1. cubic LiMnGe in F4̄3m: ML-r2SCAN log moment slope with log volume 0.54
2. monoclinic KCr₅Se₈ in C2/m: ML-r2SCAN log moment slope with log volume 0.34
3. rhombohedral InTi₃Ni₄ in R3̄m: ML-r2SCAN log moment slope with log volume 3.19
4. rhombohedral RhCrSe₂ in R3̄m: ML-r2SCAN log moment slope with log volume 0.57